Predictions of a model fitted to DFT (not first-principles results):

Ca2Ga4PdPt3 (space group P-4m2) was studied in ML-DFT-r2SCAN, where its mean sound speed equals 1.74 km s⁻¹.